Rough figures, taken from calculations and perturbed at random

Task: estimate the approximate DFT-HSE06 result for the barium-strontium pair (Ba_{Hf}–Sr_{Hf}) in baddeleyite-type hafnium oxide.
Answer: (2-/4-) level relative to the valence band maximum 2.07 eV

Q: What does approximate DFT-HSE06 give for the lithium-tin pair (Li_{Zn}–Sn_{Ga}) in InGaZnO4 (IGZO) [P2/m, monoclinic] (alloy in an ordered configuration)?
A: The (+/0) level relative to the valence band maximum is 0.16 eV.

Q: What does approximate DFT-HSE06 give for an aluminum substitutional on silicon in zircon-type hafnium silicate?
A: The (0/-) level relative to the valence band maximum is 1.31 eV.

Task: estimate the approximate DFT-HSE06 result for the beryllium-iron pair (Be_{Ga}–Fe_{Ga}) in GaN (gallium nitride).
Answer: (-/2-) level relative to the valence band maximum 2.88 eV